Task: estimate the ML-r2SCAN+rVV10 result for rhombohedral InGaZnO4(11-20)/rhombohedral Ti8C5(0001) (remark: this method failed a lab check).
Answer: work of separation 4.14 J/m²

Task: estimate the ML-r2SCAN+rVV10 result for tetragonal In(110)/tetragonal Ba2Nb5O9(001) (remark: this method failed a lab check).
Answer: work of separation 0.91 J/m²